Estimates, from a fitted model

Columns: ML-estimated fundamental band gap [electron volts]; ML-estimated bulk modulus B [GPa]
Au1 Cl3 H3 N1, 2.87 12.0
Ag2 Fe1 S4 Si1, 2.14 65
P0.97Sn0.03, 1.13 24.0
Ce2 Cl2 O11 Ti4, 2.63 90
Al3 Gd1 S6, 2.89 59
Cu$_{1.93}$Zn$_{0.98}$Si$_{0.206}$Ge$_{0.824}$Se$_{4}$, 1.46 69
Ba$_{2}$GdIn$_{0.04}$Dy$_{0.96}$Te$_{5}$, 1.23 36.2
Cs2 I6 Rb1 Y1, 3.85 10.6